Learned estimates of DFT results for materials that may not exist.

Crystal  Symmetry  System  Method  Remark  Result
germanium(IV) sulfide  P21/c, no. 14  N_S, at the allowed chemical potentials that minimize its formation energy  ML-r²SCAN+rVV10 with HSE06 band edges  further charges may be stable  ΔHf (EF = E_VBM + Eg/2) 2.5 eV
Ca2SCl2  R-3m, no. 166  -  ML-r²SCAN+rVV10  -  CBM effective mass 0.9 m₀
Sc8Sb2TeSe4S  Im-3m, no. 229  -  ML-r2SCAN meta-GGA  -  resistivity ρ at 300 K 57 μΩ-cm
LaRhCuZn  P2/m  -  ML-r²SCAN+rVV10  -  bulk modulus B 91 GPa